# Machine-learning estimates for real and hypothetical materials (not calculations)

We ran ML-DFT-r2SCAN on VZrN2 (space group P-6m2, no. 187) and found that its shear modulus of elasticity is 150 GPa.